Learned estimates of DFT results

ML-r2SCAN+rVV10 gives C30H28Co2N6O10 in P-1 a hole mass of 15.6 m_e.

ML-r2SCAN+U gives Hf₃Ga₆S₁₄O₃₇ in P1 a hole mass of 15.0 m_e.